Estimated by a model fitted to DFT

formula	space group	system	theory	remark	result
rutile SnO2	P42/mnm	nearest-neighbor pair of a missing O atom and Mo substituting for Sn	ML-predicted HSE06	shallow levels aren't counted	E(+4/+3) − E_VBM 1.17 eV
cubic Y2O3	Ia-3	extra, interstitial manganese atom beside substitutional niobium on the yttrium sublattice	ML-HSE06	shallow levels aren't counted	thermodynamic charge transition level (+2/+1) from the valence band 3.37 eV
hexagonal La2O3	-	In_La-W_La pair	ML-predicted HSE06	shallow levels aren't counted	thermodynamic +2/+1 level above the valence band 3.01 eV
zinc-blende ZnSe	-	O_Se substitution next to a V_Zn vacancy	surrogate HSE06	shallow levels aren't counted	energy of the -1/-2 transition above the valence band top 0.78 eV
molybdenite (MoS2)	P63/mmc	Mg_Mo-Ta_Mo complex	ML-HSE06	-	binding energy for all-neutral constituents 0.4 eV
diamond	-	Bi in place of one C atom next to a S_C substitution	surrogate HSE06	-	binding energy at E_F = the conduction band's bottom 2.6 eV
zinc-blende GaAs	-	one Be atom in place of a host Ga atom directly beside the Al_Ga substitutional defect	surrogate HSE06	-	neutral binding energy -0.02 eV
wurtzite ZnO	-	Sn on Zn's site next to interstitial F	estimated HSE06	-	pair binding energy at total charge +1 1.2 eV
α-quartz SiO2	-	F on O's site next to K on Si's site	ML-predicted HSE06	shallow levels aren't counted	transition level for -1/-2 relative to the VBM 3.5 eV
cuprite Cu2O	-	one Sc atom in place of a host Cu atom and substitutional Ga on the O site side by side	surrogate HSE06	-	fixed-charge binding energy for Ga_O(+1) + Sc_Cu(+2) → Ga_O–Sc_Cu(+3) -0.21 eV
w-AlN	-	nearest-neighbour pair of Nb occupying one Al site and Re substituting for Al	ML-estimated HSE06	shallow levels aren't counted	E_C − ε(+1/0) 1.9 eV
germanium	-	antimony replacing a germanium atom beside carbon at a germanium site	ML-estimated HSE06	-	binding energy of the -1 complex 0.13 eV
β-Ga2O3	-	Li at an interstitial site paired with a single Mo atom replacing Ga at nearest-neighbour distance	ML-predicted HSE06	shallow levels aren't counted	transition level above valence band (+2/+1) 2.72 eV
3C-SiC	-	nearest-neighbor pair of a Cu_i interstitial and a vacant silicon site	estimated HSE06	-	complex binding energy with E_F at the conduction band's bottom 3.36 eV
α-quartz GeO2	P3121	Hf occupying one Ge site and the Se-on-O substitution on neighbouring sites	ML-HSE06	-	fixed-charge binding energy for Hf_Ge(+1) + Se_O(+2) + h⁺ → Hf_Ge–Se_O(+4) 1.37 eV
monoclinic HfO2	P21/c	Si substituting for O beside O at a Hf site	ML-estimated HSE06	-	fixed-charge binding energy (q = -6) 1.08 eV
zinc-blende AlAs	F-43m	silver on the aluminum site paired with nitrogen substituting for arsenic	ML-HSE06	-	binding energy (positive if they attract) (between neutral defects) 0.58 eV
α-Al2O3	-	N atom occupying an O site next to a Cl_i interstitial	ML-HSE06	-	binding energy at E_F = the conduction band's bottom -0.05 eV
tetragonal SrTiO3	-	Ca replacing a Ti atom paired with F replacing an O atom	ML-estimated HSE06	shallow levels aren't counted	position of the +1/-1 level above the VBM 0.82 eV
alpha-SnO	P4/nmm	one Ta atom in place of a host Sn atom and substitutional Mo on the Sn site side by side	surrogate HSE06	-	binding energy when E_F lies at mid-gap -0.15 eV
wurtzite GaN	-	Ge on the Ga site paired with P replacing a Ga atom	ML-estimated HSE06	-	binding energy (positive if they attract) (between neutral defects) 0.27 eV
HfZrO4	Pc	Lu occupying one Zr site with the Mg-on-Hf substitution as its nearest neighbour, an ordered alloy	ML-predicted HSE06	-	pair binding energy at total charge -1 0.67 eV
bixbyite In2O3	Ia-3	N interstitial in the first coordination shell of C at an interstitial site	surrogate HSE06	-	Fermi-level-dependent binding energy at mid-gap 1.23 eV
zircon-type ZrSiO4	-	Fe on Zr's site next to Sb on Si's site	ML-HSE06	-	neutral complex dissociation energy 4.33 eV
zinc-blende ZnS	F-43m	As on S's site next to interstitial O	ML-predicted HSE06	-	binding energy (positive if they attract) (As_S(0) + O_i(0) → As_S–O_i(0)) 0.55 eV
YOF	R-3m	+3 state of the interstitial Cr atom, rhombohedral	estimated r2SCAN	-	activation energy for migration 2.2 eV
HfSiO4	I41/amd	interstitial C next to interstitial H	ML-estimated HSE06	-	energy lowering upon pairing, C_i(0) + H_i(+1) → C_i–H_i(+1) 1.18 eV
β-Si3N4	-	P substituting for N immediately neighbouring the Zn-on-Si substitution	surrogate HSE06	shallow levels aren't counted	transition level above valence band (0/-1) 2.1 eV
silicon	-	Bi on Si's site next to interstitial Mn	ML-estimated HSE06	shallow levels aren't counted	position of the +1/0 level above the VBM 0.83 eV
CdTe	F-43m	P interstitial with charge +1, zinc-blende	ML-r2SCAN	-	migration enthalpy 0.51 eV
MgO	Fm-3m	single Y atom replacing Mg with Al substituting for Mg as its nearest neighbour	ML-estimated HSE06	-	binding energy (attraction positive) for Al_Mg(+1) + Y_Mg(+1) → Al_Mg–Y_Mg(+2) -0.38 eV
monoclinic ZrO2	P21/c	complex of Y substituting for Zr and interstitial O	ML-HSE06	shallow levels aren't counted	thermodynamic +1/-1 level above the valence band 1.24 eV